Machine-learning estimates, not calculations

zinc-blende GaSb (F-43m), Br on Sb's site next to a vacancy of Sb by ML-HSE06 → binding energy (positive if they attract) (Fermi level at mid-gap) 0.88 eV
monoclinic ZrO$_{2}$, Li–vacancy defect pair (Li$_{\mathrm{Zr}}$–V$_{\mathrm{O}}$) by ML-estimated HSE06 (remark: shallow levels aren't counted) → transition level above valence band (+2/+1) 0.72 eV
3C-SiC (F$\bar{4}$3m, no. 216), Si-vacancy-assisted migration of Si-site S, doubly negative by surrogate r²SCAN → migration barrier 4.44 eV
α-SnO (P4/nmm, no. 129), Ge–Mg defect pair (Ge$_{\mathrm{Sn}}$–Mg$_{\mathrm{Sn}}$) by estimated HSE06 → binding energy (positive if they attract) (Fermi level at the valence band's top) 0.08 eV
InGaZnO4 (P2/m), Na on In's site next to a vacancy of O, an ordered alloy by estimated HSE06 → binding energy (positive if they attract) (Na_In(-1) + v_O(+2) → Na_In–v_O(+1)) 1.09 eV
MgO, Ga–Nb defect pair (Ga$_{\mathrm{O}}$–Nb$_{\mathrm{Mg}}$) by ML-estimated HSE06 → binding energy (positive if they attract) (between neutral defects) 3.37 eV
rutile GeO$_{2}$ (P4$_{2}$/mnm, no. 136), N–Mn defect pair (N$_{\mathrm{O}}$–Mn$_{\mathrm{i}}$) by ML-predicted HSE06 (remark: shallow levels aren't counted) → transition level above valence band (+2/+1) 1.89 eV
alpha-quartz SiO2 (P3221), I on O's site next to P on Si's site by ML-predicted HSE06 → binding energy (positive if they attract) (between neutral defects) 3.54 eV
beta-Ga$_{2}$O$_{3}$, Be–C defect pair (Be$_{\mathrm{Ga}}$–C$_{\mathrm{i}}$) by ML-estimated HSE06 → binding energy (positive if they attract) (Be_Ga(-1) + C_i(+1) → Be_Ga–C_i(0)) 1.19 eV
zinc-blende SiGe, S–Mn defect pair (S$_{\mathrm{Si}}$–Mn$_{\mathrm{i}}$), ordered alloy by ML-HSE06 (remark: shallow levels aren't counted) → transition level above valence band (+2/+1) 0.13 eV
monoclinic HfO$_{2}$, Fe–Lu defect pair (Fe$_{\mathrm{Hf}}$–Lu$_{\mathrm{Hf}}$) by ML-predicted HSE06 → binding energy (positive if they attract) (Fe_Hf(0) + Lu_Hf(-1) → Fe_Hf–Lu_Hf(-1)) 0.2 eV
α-Al$_{2}$O$_{3}$, Ga–N defect pair (Ga$_{\mathrm{Al}}$–N$_{\mathrm{O}}$) by ML-estimated HSE06 → binding energy (positive if they attract) (Ga_Al(0) + N_O(+3) → Ga_Al–N_O(+3)) 0.23 eV